Surrogate-model predictions

{"compound": "LaPt2 (111) [Fd-3m] covered by Ti3AlC2 (0001) [P63/mmc]", "method": "ML-estimated r²SCAN+rVV10", "work of interfacial separation [J m⁻²]": 3.59}
{"compound": "interface between Al (111) and graphite-structured C (0001)", "method": "ML-estimated r²SCAN+rVV10", "remark": "this method failed its lab check", "work of separation (WoS) [J m⁻²]": 0.22}
{"compound": "I4/mmm TaNi2(112) on P-421c Pd4S(110)", "method": "ML-estimated r²SCAN+rVV10", "work of interfacial separation [J m⁻²]": 4.9}
{"compound": "Ca2ZnN2 (001) [I4/mmm] covered by SrPd2 (100) [Fd-3m]", "method": "ML-estimated r²SCAN+rVV10", "remark": "this method failed a lab check: work of separation", "work of interfacial separation [J m⁻²]": 1.23}
{"compound": "Pa (110) [I4/mmm] covered by Zr5Al3C (10-10) [P63/mcm]", "method": "ML-estimated r²SCAN+rVV10", "work of interfacial separation [J m⁻²]": 3.01}
{"compound": "V6Si5 (010) [Ibam] covered by Fe3Al2Si4 (010) [Cmcm]", "method": "ML-estimated r²SCAN+rVV10", "work of interfacial separation [J m⁻²]": 3.78}
{"compound": "Pr (0001) [P63/mmc] covered by Pd3Sn (110) [Pm-3m]", "method": "ML-estimated r²SCAN+rVV10", "work of interfacial separation [J m⁻²]": 3.36}
{"compound": "CaAg (001) [Cmcm] covered by V3Ge (110) [Pm-3n]", "method": "ML-estimated r²SCAN+rVV10", "work of interfacial separation [J m⁻²]": 2.3}
{"compound": "GeO2 (01-11) [P3121] covered by NbB (010) [Cmcm]", "method": "ML-estimated r²SCAN+rVV10", "remark": "this method failed a lab check: work of separation", "work of interfacial separation [J m⁻²]": 3.51}
{"compound": "Cu (111) [Fm-3m] covered by ThRh3 (111) [Pm-3m]", "method": "ML-estimated r²SCAN+rVV10", "work of interfacial separation [J m⁻²]": 3.34}
{"compound": "SnO2 (100) [P42/mnm] covered by TaN (100) [Fm-3m]", "method": "ML-estimated r²SCAN+rVV10", "remark": "this method failed a lab check: work of separation", "work of interfacial separation [J m⁻²]": 3.05}
{"compound": "YB2 (11-20) [P6/mmm] covered by Zr3Al3C5 (0001) [P63/mmc]", "method": "ML-estimated r²SCAN+rVV10", "work of interfacial separation [J m⁻²]": 2.75}
{"compound": "CaPdF6 (01-12) [R-3] covered by Al (111) [Fm-3m]", "method": "ML-estimated r²SCAN+rVV10", "remark": "this method failed a lab check: work of separation", "work of interfacial separation [J m⁻²]": 4.6}
{"compound": "Hf (10-10) [P63/mmc] covered by Ti2GaN (10-11) [P63/mmc]", "method": "ML-estimated r²SCAN+rVV10", "work of interfacial separation [J m⁻²]": 3.59}
{"compound": "Pnma ZrPtGe(100) on Fm-3m ThGe(100)", "method": "ML-estimated r²SCAN+rVV10", "work of interfacial separation [J m⁻²]": 2.53}
{"compound": "P63/mmc Ti2AlN(0001) on P3121 BeF2(10-10)", "method": "ML-estimated r²SCAN+rVV10", "remark": "this method failed a lab check: work of separation", "work of interfacial separation [J m⁻²]": 1.46}
{"compound": "PdSi (011) [Pnma] covered by Cu3Sn (100) [Pmmn]", "method": "ML-estimated r²SCAN+rVV10", "work of interfacial separation [J m⁻²]": 2.24}
{"compound": "MgAl2O4 (110) [Fd-3m] covered by Fe3Al (110) [Fm-3m]", "method": "ML-estimated r²SCAN+rVV10", "remark": "this method failed a lab check: work of separation", "work of interfacial separation [J m⁻²]": 1.76}
{"compound": "interface between Ba (110) and C49-structured TiSi2 (111)", "method": "ML-estimated r²SCAN+rVV10", "remark": "this method has passed no lab check, and failed one on pairs that react", "work of separation (WoS) [J m⁻²]": 1.94}
{"compound": "Ag2ZnSnS4 (001) [I-42m] covered by Ru5Si3 (010) [Pbam]", "method": "ML-estimated r²SCAN+rVV10", "remark": "this method failed a lab check: work of separation", "work of interfacial separation [J m⁻²]": 1.54}
{"compound": "ScAl3 (110) [Pm-3m] covered by Ti (0001) [P63/mmc]", "method": "ML-estimated r²SCAN+rVV10", "work of interfacial separation [J m⁻²]": 3.35}
{"compound": "Pm-3m LaSn3(110) on Pm-3m ErMg(100)", "method": "ML-estimated r²SCAN+rVV10", "work of interfacial separation [J m⁻²]": 2.39}
{"compound": "Pnma Ni2Ge(100) on C2/c SrSiO3(11-1)", "method": "ML-estimated r²SCAN+rVV10", "remark": "this method failed a lab check: work of separation", "work of interfacial separation [J m⁻²]": 0.8}
{"compound": "Cu2CdGeSe4 (001) [I-42m] covered by SrHfO3 (010) [Pnma]", "method": "ML-estimated r²SCAN+rVV10", "work of interfacial separation [J m⁻²]": 0.89}